Rough figures, taken from calculations and perturbed at random.

Within approximate HSE06 hybrid DFT, the E_bind (neutral pair from neutral constituents, energy released on pairing) for the (B_Si + Sb_Si) complex in zinc-blende Si0.5Ge0.5 (an ordered alloy) (remark: B_Si(-1) can rearrange into a lower defect) comes to about 1.61 eV.
According to approximate HSE06 + spin-orbit coupling, the E_c(second layer) - E_c(first layer) for an In0.25Al0.3125Ga0.4375As0.6875Sb0.3125/InP heterostructure on InP(110) equals -0.3 eV.
With the approximate r2SCAN meta-GGA functional, the E_bind ((Ga_Hf-W_Hf)[-1] from Ga_Hf[-1] + W_Hf[0], energy released on pairing) for the (Ga_Hf + W_Hf) complex in ordered Hf0.5Zr0.5O2 (Pc, an ordered alloy) (remark: a level of Ga_Hf–W_Hf may be missing) works out to about -0.11 eV.
Note on vanadium hopping between interstitial positions in 4H-carborundum (neutral, unpaired electrons: 1) (remark: The lowest form's or the saddle's largest moves, in the smaller cell and then in HSE06, add up to over 0.8 Å, so HSE06's value is less sure): E_mig within the (0 0 1) plane with approximate r2SCAN meta-GGA is 2.67 eV.
What does approximate HSE06 hybrid DFT give for the E_bind ((B_Si-H_i)[0] from B_Si[-1] + H_i[+1], energy released on pairing) of B on Si's site next to interstitial H in 3C-SiC (F-43m)? 2.54 eV.
Approximate HSE06 + spin-orbit coupling | an Al0.8125In0.1875Sb/AlSb0.6875As0.3125 heterostructure on InAs(001) | E_c(second layer) - E_c(first layer) | about -0.33 eV
If you need the E_c(second layer) - E_c(first layer) for a Sn0.03125Ge0.96875/Ge0.875Si0.125 heterostructure on Ge(001), approximate HSE06 + spin-orbit coupling gives -0.05 eV.
In approximate r2SCAN meta-GGA, the segregation energy from bulk In0.25Ga0.75N associated with a substitutional B impurity (Ga or In site) at the In0.25Ga0.75N/GaN(0001) interface (0.71×10¹⁴ per cm²) is 0.06 eV.
Here the E_seg,min for chlorine in nickel at 750 K is given by approximate r2SCAN meta-GGA as -1.90 eV.
For Al for Si in plane 4 (site 1, with 2 Ge and 2 Si as neighbours) at a contact of amorphous Ti0.50(Si,Ge)0.50 on Si0.5Ge0.5, sample 17, the electron Schottky barrier shift Δφ_Bn expected from approximate r2SCAN (VASP, relaxed) is 0.8 eV.
Property: barrier to long-range migration in three dimensions; system: Fe hopping between interstitial positions in diamond-cubic germanium (+1 charge state, unpaired electrons: 3) (remark: The search reached its limit of time before it had tried every likely hop, so a lower path is likelier than usual); approximate r2SCAN meta-GGA value: 0.2 eV.
